Within ML-r2SCAN+rVV10, the (101) surface of Sc3CuSi2 (Pnma) is found to have a WF of 3.27 eV.
Within ML-DFT-r2SCAN, monoclinic Zn2InTaN4 (P2_1) (temperature: 300) is found to have a r2SCAN-BTE orientationally averaged lattice thermal conductivity at room temperature in the isotopically pure limit of 29.7 W/(m·K).